Provenance: each value below was estimated by a machine-learned model emulating the named method, and none was calculated or measured. Some random noise has been added.

In this work, the interstitial trapping energy for an interstitial Ti atom attached to a cluster of two Si substituted next to a vacancy in germanium (remark: all defects neutral) at the ML-predicted HSE06 level is 3.47 eV.
When Cr occupying one Si site directly beside Ru occupying one Si site in silicon (remark: all defects neutral) is treated with ML-predicted HSE06, the defect-pair binding energy is 1.49 eV.
Entry for an overlayer of Cd(0001) on CaO(110) (rock salt structure) with Si impurities at 1.2e15 cm⁻² at the buried interface (remark: not checked against measurements): ML-predicted r2SCAN relaxed work of adhesion = 0.9 J/m2.
For the Li interstitial as a nearest neighbour of an interstitial W atom in CeO2, ML-predicted HSE06 gives the defect binding energy (pair and separate parts all uncharged, positive means bound) as 0.8 eV.
Density functional theory with ML-predicted HSE06 puts the defect binding energy (pair and separate parts all uncharged, positive means bound) for a single O interstitial and Ca substituting for Zr on neighbouring sites in ZrO2 (P21/c) at 0.89 eV.
For the N_i defect at the buried interface of Ni2Ge-covered Si(110) (remark: an idealized interface), ML-predicted r2SCAN gives the interfacial segregation energy as -1.46 eV.
